Estimates, from a fitted model

# ML-estimated fundamental gap [eV]; ML-estimated Debye characteristic temperature [K]
potassium silver antimonide (K4Ag5Sb3) 1.1 170
lithium tantalum arsenide (Li4TaAs3) 1.5 250
europium lanthanum telluride (EuLa2Te4) (Imma) 1.0 177
Sr2YNb0.8V0.2O6 3.5 476
PRuS0.94Se0.06 1.2 572
KBa0.8Sr0.2B5O9 4.2 390
Cs10Zn4Sn4S17 3.1 164
Sn0.1Ge0.9Sb2Te4 0.39 174
RbSrPS4 3.9 219
Sm4Se3N2 1.8 246
As2B2S9Sr3 2.6 249
AgP3S6 2.2 216
Dy2Se2PtO3 1.0 247
K6Ge2Pd3Br26 1.6 122
Hg3AsS4F 2.4 164
rubidium sodium silver fluoride (RbNa2AgF6) 2.4 276